Machine-learning estimates for materials that may not exist (not first-principles results)

At the ML-r2SCAN+U and HSE06 level, MnInSeO6 (R-3c) shows a low-frequency dielectric constant of 13.
According to an ML model of a dielectric-dependent hybrid + spin-orbit coupling, β-Al0.75In0.25GaO3/β-Al1.5Ga0.5O3 on β-Ga2O3(010) (remark: this method failed a lab check) has a valence band lineup (β-Al0.75In0.25GaO3 measured from β-Al1.5Ga0.5O3) of 0.1 eV.
At the ML-r2SCAN+rVV10 level, the rutile IrO2(110)/monoclinic TaON(11-1) interface (remark: this method failed a lab check) shows a work of separation per unit area of 2.3 J/m^2.
At the ML-DFT-r2SCAN level, Ba2Co2As2C (Immm) shows an unscreened plasma frequency of 2.4 eV.
At the ML-r2SCAN+rVV10 level, (H3O)4PtThF12 (P-1) shows a formation enthalpy of -1.9 eV per atom.
At the ML-HSE06 + spin-orbit coupling level, the Al0.0625Ga0.9375As0.125Sb0.875/InP heterojunction on a (110) InAs0.6875P0.3125 substrate (remark: this method failed a lab check) shows a conduction band lineup (InP measured from Al0.0625Ga0.9375As0.125Sb0.875) of -0.6 eV.
According to ML-DFT-r2SCAN, amorphous SiO2/HfO2 with an oxide layer of 75% La and 25% Ti (remark: a learned potential made the glass; this method failed a lab check; the HfO2 is largely crystalline) has a gate threshold voltage shift of -0.50 V.
At the ML-DFT-r2SCAN level, Ac2Y3Zn4As4PO8 (C2/c) shows a low-frequency dielectric constant of 21.
At the ML-r2SCAN+rVV10 level, CuPd(110)/MgTiO3(10−14) (ilmenite type) (remark: this method failed a lab check) shows an interface separation energy of 1.1 J/m^2.
At the ML-DFT-PBEsol level, the (100) surface of HfZr3AlRh3 (I-4c2) shows a WF of 3.9 eV.
At the ML-r2SCAN+rVV10 level, Pt(001)/Sr-terminated SrMoO3(001) (cubic perovskite type) (remark: this method failed a lab check) shows an interface separation energy of 2.0 J/m^2.
At the ML-DFT-r2SCAN level, the (1 0 0) facet of C4H4Br2O4 (P21/c) shows a VBM depth below vacuum of 6.5 eV.
According to ML-r2SCAN and HSE06, BaLa5Zn2AuO11 (Cmcm) has a high-frequency dielectric constant of 4.4.
At the ML-DFT-HSE06 level, the (001) surface of CoCrO4 (P2/c) (from the bulk band edges) shows a VBM depth below vacuum of 8.0 eV.
At the ML-DFT-r2SCAN level, AuGa deposited on AlGaN2(10-10) shows an interfacial energy γ of 1.3 J/m^2.
At the ML-DFT-r2SCAN level, VSb2 on AlN(0001) shows an interfacial energy γ of 2.0 J/m^2.
According to ML-DFT-r2SCAN, Fr5AmO6 (C2/m) has a low-frequency dielectric constant of 15.
At the ML-DFT-r2SCAN level, amorphous Fe60B33Ta7 (remark: a learned potential made the glass) shows a material density of 8.3 g cm⁻³.
According to ML-r2SCAN+rVV10 with HSE06 band edges, a native Sb interstitial (Sb(i)) in CsSbH2Cl8 (P-1) (remark: further charges may be stable) has a (0/1−) defect level above the top of the valence band of 2.6 eV.
At the ML-DFT-HSE06 level, Li in an interstitial position (Li(i)) in WO3 (P21/c) (remark: further charges may be stable) shows a (1+/0) defect level above the top of the valence band of 3.0 eV.
At the ML-DFT-r2SCAN level, Na4Al4C8S21O3 (R-3) shows an electron effective mass m* of 3 m_0.
At the ML-r2SCAN+rVV10 level, C4H10Cl2NOP (P21/c) shows a m_h* of 12 m_0.
At the ML-r2SCAN+rVV10 level, ZnAu2F8 (P-1) shows an electron effective mass m* of 2.2 m_0.
According to ML-DFT-r2SCAN, the (0 0 1) facet of Na2TmPd2 (I4/mmm) has a CO adsorption energy (r2SCAN) of -0.6 eV.
At the ML-r2SCAN+U, with HSE06's ε∞ level, YCrO3 (Pnma) shows a low-frequency dielectric constant of 16.
According to ML-HSE06 + spin-orbit coupling, the Si0.84375Ge0.15625/Si0.46875Ge0.53125 heterojunction on a (110) Ge substrate (remark: this method failed a lab check) has a conduction band lineup (Si0.46875Ge0.53125 measured from Si0.84375Ge0.15625) of 0.2 eV.
At the ML-DFT-r2SCAN level, the (0 6 1) facet of V3Cd2Zr (Cmmm) shows a γ_surf of 1.6 J/m^2.
According to ML-DFT-r2SCAN, Cd solute in Pt at 500 K has a GB segregation free energy of -0.2 eV.
According to ML-r2SCAN+D3, amorphous As32Sb12Si4Te52 (remark: a learned potential made the glass) has a ΔE_f of 0.1 eV per atom.
At the ML-DFT-r2SCAN level, La5CoSn2 (Pbam) shows an unscreened plasma frequency of 1.7 eV.
At the ML model of a dielectric-dependent hybrid + spin-orbit coupling level, the β-In0.25Ga1.75O3/β-Al0.25In0.25Ga1.5O3 heterojunction on a (−201) β-AlGaO3 substrate (remark: this method failed a lab check) shows a conduction band lineup (β-Al0.25In0.25Ga1.5O3 measured from β-In0.25Ga1.75O3) of 0.2 eV.
According to ML-DFT-r2SCAN, the (01-12) surface of ZnHfO3 (R-3) (from the bulk band edges) has a VBM depth below vacuum of 6.5 eV.